Machine-learning estimates, not calculations

Q: What does ML-HSE06 give for a Br_O-Mn_Ge pair in alpha-quartz germanium(IV) oxide (P3_121)?
A: The binding energy (positive if they attract) (Br_O(+1) + Mn_Ge(-1) → Br_O–Mn_Ge(0)) is 1.65 eV.

Task: estimate the surrogate HSE06 result for a Cd_Ga-H_i pair in β-gallium sesquioxide.
Answer: binding energy (positive if they attract) (Cd_Ga(0) + H_i(+1) → Cd_Ga–H_i(+1)) 0.34 eV

Task: estimate the surrogate r2SCAN result for Sn migration by the vacancy mechanism in TaC (Fm-3m) (rock-salt, on C's site, paired with a vacancy of C).
Answer: migration barrier 4.29 eV

Task: estimate the estimated HSE06 result for a Re_Al-Cu_i pair in θ-aluminum(III) oxide (remark: shallow levels aren't counted).
Answer: transition level above valence band (+1/0) 4.74 eV

Task: estimate the estimated HSE06 result for a complex of a substitutional strontium impurity at the carbon site and a substitutional vanadium impurity at the silicon site in 4H-carborundum.
Answer: binding energy (positive if they attract) (Sr_C(0) + vanadium_Si(0) → Sr_C–vanadium_Si(0)) 1.84 eV

Q: What does estimated HSE06 give for a Ba_Mo-Se_S pair in 2H-moly disulfide?
A: The binding energy (positive if they attract) (Ba_Mo(0) + Se_S(0) → Ba_Mo–Se_S(0)) is 0.2 eV.

Task: estimate the surrogate r2SCAN result for interstitial cobalt diffusion in tin(IV) oxide (SnO2) (P4_2/mnm) (rutile, singly positive).
Answer: migration barrier 0.62 eV

Task: estimate the estimated HSE06 result for a Hf_Zn-F_i pair in indium gallium zinc oxide (InGaZnO4) (P2/m) (ordered alloy structure).
Answer: binding energy (positive if they attract) (Hf_Zn(+2) + F_i(0) → Hf_Zn–F_i(+2)) 0.38 eV

Task: estimate the surrogate r2SCAN result for interstitial silicon diffusion in carbon (C) (Fd-3m) (diamond-cubic, singly negative).
Answer: migration barrier 3.74 eV

Q: What does ML-estimated HSE06 give for Li on Al's site next to Sn on Al's site in wurtzite AlN (P63mc)?
A: The binding energy (positive if they attract) (Li_Al(-1) + Sn_Al(+1) → Li_Al–Sn_Al(0)) is 0.74 eV.

Task: estimate the estimated HSE06 result for a Se_O-H_i pair in hexagonal lanthanum sesquioxide (P-3m1).
Answer: binding energy (positive if they attract) (Se_O(0) + H_i(+1) → Se_O–H_i(+1)) 0.44 eV

Q: What does ML-estimated HSE06 give for C on Si's site next to interstitial Mn in diamond cubic Si (Fd-3m) (remark: shallow levels aren't counted)?
A: The transition level above valence band (+1/0) is 0.84 eV.

Task: estimate the estimated HSE06 result for a P_O-Be_i pair in bixbyite diindium trioxide.
Answer: binding energy (positive if they attract) (P_O(+5) + Be_i(+2) → P_O–Be_i(+7)) -2.63 eV

Q: What does ML-HSE06 give for Be on Hf's site next to Lu on Hf's site in monoclinic HfO2 (P21/c)?
A: The binding energy (positive if they attract) (Be_Hf(-2) + Lu_Hf(-1) → Be_Hf–Lu_Hf(-3)) is -0.15 eV.

Task: estimate the ML-r2SCAN result for C migration by the interstitial mechanism in SiGe (F-43m) (ordered zinc-blende, charge -2).
Answer: migration barrier 0.84 eV

Task: estimate the ML-predicted HSE06 result for a Be_i-Be_i pair in diamond-cubic germanium.
Answer: binding energy (positive if they attract) (between neutral defects) 0.45 eV

Task: estimate the ML-HSE06 result for a Cl_S-Zr_Zn pair in zinc-blende ZnS (F-43m) (remark: shallow levels aren't counted).
Answer: transition level above valence band (+3/+1) 1.61 eV

Q: What does surrogate HSE06 give for a F_O-K_i pair in alpha-quartz silicon(IV) oxide (remark: shallow levels aren't counted)?
A: The transition level above valence band (+2/0) is 3.86 eV.

Task: estimate the ML-estimated HSE06 result for a Ga_Zr-I_O pair in monoclinic zirconium(IV) oxide (P2_1/c) (remark: shallow levels aren't counted).
Answer: transition level above valence band (0/-2) 4.89 eV

Q: What does ML-estimated HSE06 give for Mo on Al's site next to Sc on La's site in rhombohedral LaAlO3 (R-3c)?
A: The binding energy (positive if they attract) (Mo_Al(+2) + Sc_La(0) → Mo_Al–Sc_La(+2)) is 0.24 eV.

Task: estimate the ML-predicted r2SCAN result for interstitial potassium diffusion in boron nitride (BN) (P6_3/mmc) (hexagonal, singly positive).
Answer: migration barrier 0.27 eV

Task: estimate the ML-predicted r2SCAN result for diffusion of the Hf_Si-V_Si complex in cobalt disilicide (CoSi2) (Fm-3m) (fluorite-type).
Answer: migration barrier 2.11 eV

Task: estimate the estimated HSE06 result for Cl on O's site next to K on Zn's site in wurtzite ZnO (P63mc) (remark: shallow levels aren't counted).
Answer: transition level above valence band (+1/0) 0 eV

Q: What does surrogate HSE06 give for a Mg_Ga-Mn_i pair in hexagonal gallium mononitride?
A: The binding energy (positive if they attract) (Mg_Ga(-1) + Mn_i(0) → Mg_Ga–Mn_i(-1)) is 0.35 eV.

Task: estimate the estimated r2SCAN result for interstitial gold diffusion in zinc telluride (ZnTe) (F-43m) (zinc-blende, singly positive).
Answer: migration barrier 0.38 eV

Task: estimate the ML-HSE06 result for a C_O-Zr_Y pair in C-type yttrium sesquioxide (remark: shallow levels aren't counted).
Answer: transition level below conduction band (0/-1) 2.24 eV

Q: What does ML-predicted HSE06 give for a V_Si-K_i pair in beta-trisilicon tetranitride (P6_3/m)?
A: The binding energy (positive if they attract) (v_Si(-2) + K_i(+1) → v_Si–K_i(-1)) is 3.28 eV.

Q: What does ML-predicted HSE06 give for Hf on Si's site next to P on Si's site in Si2N2O (Cmc21)?
A: The binding energy (positive if they attract) (Hf_Si(0) + P_Si(+1) → Hf_Si–P_Si(+1)) is 0.39 eV.

Q: What does surrogate HSE06 give for interstitial palladium diffusion in calcium difluoride (CaF2) (Fm-3m) (fluorite-type, net charge 0)?
A: The migration barrier is 0.79 eV.

Q: What does estimated HSE06 give for a Cl_Se-F_Se pair in 2H-tungsten(IV) selenide?
A: The binding energy (positive if they attract) (Cl_Se(+1) + F_Se(+1) → Cl_Se–F_Se(+2)) is 0.02 eV.